Ag2GeO3 (space group Cc) by ML-r2SCAN+rVV10 → bulk modulus B 80 GPa
GaPd2Pt3 (space group P-3m1) by ML-r²SCAN → bulk modulus B 218 GPa